Machine-learning estimates, not calculations

Pm-3m CuAu3(111) on P-6m2 NbN(10-10) by ML-estimated r2SCAN+rVV10 → W_sep 1.42 J/m²
orthorhombic Cu₂GeTe₃(101)/hexagonal Li₃P(0001) junction by ML-estimated r2SCAN+rVV10 (remark: this method failed a lab check: work of separation) → W_sep 1.23 J/m²